Machine-learning estimates, not calculations

{"formula": "theta-Al2O3", "case": "substitutional Si on the O sublattice next to a Sr_Al substitution", "xc": "ML-estimated HSE06", "binding energy, neutral complex from neutral partners [eV]": 3.01}
{"formula": "zinc-blende InP", "case": "selenium atom occupying a phosphorus site paired with a Na_i interstitial", "xc": "ML-estimated HSE06", "Fermi-level-dependent binding energy at the valence band's top [eV]": -0.39}
{"formula": "monoclinic ZrO2", "sg": "P21/c", "case": "nearest-neighbour pair of one Ba atom in place of a host Zr atom and B on the Zr sublattice", "xc": "ML-predicted HSE06", "neutral binding energy [eV]": 2.14}
{"formula": "diamond", "case": "complex of the H_i defect and an interstitial Cr atom at nearest-neighbour separation", "xc": "ML-estimated HSE06", "binding energy (positive if they attract) (Cr_i(+2) + H_i(0) → Cr_i–H_i(+2)) [eV]": 1.56}
{"formula": "InGaZnO4", "sg": "P2/m", "case": "Re on Zn's site next to interstitial vanadium (V, which isn't a vacancy), an ordered alloy", "xc": "ML-estimated HSE06", "binding energy (positive if they attract) (Re_Zn(+2) + vanadium_i(+2) → Re_Zn–vanadium_i(+4)) [eV]": -0.97}
{"formula": "zircon-type ZrSiO4", "case": "In on the Zr sublattice in the first coordination shell of Al substituting for Zr", "xc": "ML-predicted HSE06", "binding energy of the -1 complex [eV]": 0.2}
{"formula": "zinc-blende GaAs", "sg": "F-43m", "case": "Cl on As's site next to interstitial vanadium (V, which isn't a vacancy)", "xc": "ML-estimated HSE06", "Eb (energy cost of separating the pair) for (Cl(As)–vanadium(i)) (q = 0) from Cl(As) (q = 0) + vanadium(i) (q = 0) [eV]": 0.85}
{"formula": "rutile SnO2", "case": "Te_O-Sn_i complex", "xc": "ML-HSE06", "energy released by the reaction Te_O(+2) + Sn_i(+4) → Te_O–Sn_i(+6) [eV]": -1.43}